Machine-learning estimates, not calculations

1. α-quartz SiO2 (P3221), Sc_Si-Se_O complex: ML-predicted HSE06 (remark: shallow levels aren't counted) energy of the 0/-1 transition above the valence band top 3.38 eV
2. 4H-SiC, nearest-neighbor pair of a nitrogen interstitial and a Zn_Si substitution: ML-predicted HSE06 (remark: shallow levels aren't counted) transition level above valence band (-1/-2) 2.39 eV
3. diamond, Zn substituting for C next to a Be_i interstitial: ML-predicted HSE06 (remark: shallow levels aren't counted) transition level above valence band (+1/0) 0.9 eV
4. cubic GaAs, Fe on the Ga sublattice immediately neighbouring the Ga monovacancy: surrogate HSE06 (remark: shallow levels aren't counted) transition level above valence band (-1/-2) 0.49 eV